Estimates, from a fitted model

# ML-estimated band gap [electron volts]; ML-estimated Debye temperature θ_D [kelvin]; ML-estimated melting point [kelvin]; ML-estimated thermal conductivity [W m⁻¹ K⁻¹]; ML-estimated volume per atom V₀ [Å³]
Rb2Si2Hg3Se8: 2.24 140 886 0.388 29.3
K2Ni3O4: 1.97 320 1522 4.56 14.59
TmH2O2Br (P21/m): 5.46 300 992 1.78 12.61
InEuS4Ge: 2.25 240 1228 1.26 24.0
FeGaO5P: 3.68 450 1400 2.92 12.53
Fe9Sr2Ca2O17: 2.34 440 1727 4.21 13.46
Al0.91B0.09P: 2.35 530 1985 17.6 19.58
V4Cs5SbS12: 1.36 160 1027 0.64 29.4
VEr2RbS7: 1.54 220 1294 0.96 24.4
HgAg2SeO5: 2.14 160 812 1.10 14.91
Fe2Ba4O7: 2.42 320 1784 2.42 17.33
Bi0.1B5.9O: 2.80 1200 2333 55 7.77
TlP: 0.41 200 807 7.1 26.1
ErMnAsO: 0.94 270 1773 3.89 17.14
YPrSe3: 1.62 240 1813 1.24 26.1
GdTb3S6: 2.07 290 1876 1.38 22.3
NdDyCo2O6: 1.20 480 2003 3.39 10.65
Al2Te2Se: 2.33 210 1297 2.03 29.9
InCu0.99Ag0.01S2: 1.47 270 1319 5.2 21.2
BiCu2KO3: 1.98 230 1030 0.95 16.89
NiH12P2N2Se8F2 (C2/m): 2.06 210 544 1.22 15.27
PbMoSr2Ba2O9: 2.37 340 1721 1.07 15.78
Ru3Zn2O8: 0.72 430 1482 4.99 11.03
Cs0.12Li1.88ZnI4: 4.48 130 671 0.75 34.9
SbF5: 6.38 230 374 2.57 15.06
Ba0.73Sr0.27Si2 (Pnma): 1.33 300 1480 1.39 27.4
Cu2Al2GeO6: 3.08 490 1525 3.20 11.80
K2In0.75Fe0.25AgCl6: 2.40 190 694 0.64 26.8
InSI: 2.64 150 939 1.25 31.8
Pb3BiLiSe5: 0.38 170 1122 0.62 27.2
Ba3Sr17CdTeO24: 4.17 370 2081 1.55 17.35
BaTi0.79Ce0.21O3: 3.37 410 1848 2.01 13.76